BaTi4O9 (Pmmn) | ML-r²SCAN+rVV10 | K0: 145 GPa
N₂Ti₃ (P3̄m1, trigonal) | ML-DFT-r2SCAN | room-temperature resistivity: 38.0 μΩ cm